Machine-learning estimates, not calculations

Compound	Space group	System	Method	Remark	+1/0 level relative to the VBM [eV]
polar orthorhombic HfO2	Pca21	1NN complex of the Lu-on-Hf substitution with Na substituting for Hf	ML-estimated HSE06	shallow levels aren't counted	0.59